Estimates, from a fitted model

For each compound: ML-estimated atomic volume Ω [Å³]; ML-estimated formation enthalpy [eV/at.]; ML-estimated melting point [kelvin]; ML-estimated bulk modulus B [gigapascals]; ML-estimated thermal conductivity λ [W m⁻¹ K⁻¹]
TlMgV3Cu4O13 | 12.26 -1.82 1300 86 1.67
BaCu(PS4)F | 21.5 -1.40 1100 49.1 0.94
RbHMoO4 | 16.34 -1.91 770 21.1 1.43
P0.96Ge0.04Pd3 | 14.34 -0.51 1300 168 16.4
InAg | 20.2 -0.07 670 68 68
Dy2Ge4PdO12 | 13.61 -2.36 1600 94 3.60
Zn3Cr2C3O12 | 10.15 -1.84 1400 122 2.59
InFeO2 | 12.83 -1.55 1600 125 8.7
TeC2SCl4O6 | 19.29 -0.94 430 12.2 1.25
AlPH5CO4F [P212121] | 9.47 -1.64 610 29.7 1.94
Ag3SmBi2 | 23.8 -0.37 1100 66 13.0
ScSN2 | 13.67 -0.97 1200 89 12.3
KW3S9 [C2/m] | 22.9 -0.65 1100 27.2 2.44
Cs3SmW3O12 | 18.41 -2.57 1400 47.2 0.91
La2P5Rh3 [Ibam] | 17.75 -1.13 1800 127 6.1
AgAsC2Cl2O2F6 | 16.72 -1.46 330 9.8 0.61